Machine-learning estimates, not calculations

* Pm-3m ScAl3(100) on I4/mcm Ta2Ni(101): ML-estimated r2SCAN+rVV10 ideal work of separation 4.24 J/m²
* Ti3AlC2 (0001) [P63/mmc] on a VRh3 (100) [Pm-3m] substrate: ML-estimated r2SCAN+rVV10 ideal work of separation 5.34 J/m²
* Cmcm CaTi2O4(010) on Fm-3m Pb(110): ML-estimated r2SCAN+rVV10 ideal work of separation 1.23 J/m²
* AlTi4N3 (0001) [P63/mmc] on a Ti2Se (010) [Pnnm] substrate: ML-estimated r2SCAN+rVV10 ideal work of separation 3.59 J/m²
* Fm-3m TiN(100) on R-3m Bi(01-12): ML-estimated r2SCAN+rVV10 ideal work of separation 0.77 J/m²
* MgAl2Se4 (0001) [R-3m] on a NaHoS2 (0001) [R-3m] substrate: ML-estimated r2SCAN+rVV10 ideal work of separation 0.21 J/m²
* ZrRh3 (110) [Pm-3m] on a ZrW2 (100) [Fd-3m] substrate: ML-estimated r2SCAN+rVV10 ideal work of separation 5.52 J/m²
* Ni (110) [Fm-3m] on a PtGe2 (110) [Pnnm] substrate: ML-estimated r2SCAN+rVV10 ideal work of separation 3.48 J/m²